Estimated by a model fitted to DFT

Calculations on a La–Be defect pair (La_{In}–Be_{In}) in c-indium sesquioxide with ML-predicted HSE06 (remark: shallow levels aren't counted) yield a (+/0) thermodynamic transition level above the valence band edge of 1.04 eV.